Rough figures, taken from calculations and perturbed at random

Q: What does approximate HSE06 give for a defect pair of a F substitutional on C and a C vacancy defect in 4H-carborundum (space group P6_3mc)?
A: The pairing energy (isolated defects minus complex) for F_C• + Vac_C• -> (F_C-Vac_C)•• is 1.59 eV.

Q: What does approximate HSE06 give for a gallium–nitrogen divacancy in wurtzite gallium mononitride (space group P6_3mc)?
A: The pairing energy (isolated defects minus complex) for neutral pair from neutral constituents is 3.98 eV.

Task: estimate the approximate HSE06 result for a defect pair of a N substitutional on O and a Li interstitial in baddeleyite-type hafnium(IV) oxide.
Answer: pairing energy (isolated defects minus complex) for N_O′ + Li_i• -> (N_O-Li_i)× 0.32 eV

Q: What does approximate HSE06 give for a defect pair of an O substitutional on N and an Y substitutional on Al in wurtzite aluminium nitride?
A: The pairing energy (isolated defects minus complex) for O_N• + Y_Al× -> (O_N-Y_Al)• is 0 eV.

Task: estimate the approximate HSE06 result for a defect pair of a Hf substitutional on In and a H interstitial in indium gallium zinc oxide (InGaZnO4) (space group P2/m) (chemically ordered alloy).
Answer: pairing energy (isolated defects minus complex) for Hf_In• + H_i• -> (Hf_In-H_i)•• 0.13 eV

Task: estimate the approximate HSE06 result for a defect pair of a S substitutional on N and a N vacancy defect in cubic boron nitride (remark: S_N–v_N can rearrange into a lower defect; v_N can rearrange into a lower defect).
Answer: pairing energy (isolated defects minus complex) for S_N• + Vac_N• -> (S_N-Vac_N)•• -0.04 eV

Q: What does approximate HSE06 give for a defect pair of Te on a lattice site and a H interstitial in elemental silicon-I?
A: The pairing energy (isolated defects minus complex) for neutral pair from neutral constituents is 1.58 eV.

Q: What does approximate HSE06 give for a defect pair of a F substitutional on O and a Mg substitutional on Si in alpha-quartz silicon(IV) oxide (space group P3_221) (remark: the host may rearrange around F_O–Mg_Si(+2); the host may rearrange around Mg_Si(+1); a lower state of Mg_Si(+1) may be missing)?
A: The pairing energy (isolated defects minus complex) for F_O• + Mg_Si• -> (F_O-Mg_Si)•• is 1.33 eV.